ML-r²SCAN+rVV10 gives Sr(001) on an Y2SiO5(−111) substrate (remark: this method failed a lab check) an ideal work of separation of 0.9 J m⁻².
ML-r²SCAN+rVV10 predicts that NiAl(110) on a RuO2(100) substrate (remark: this method failed a lab check) has an ideal work of separation of 2.9 J m⁻².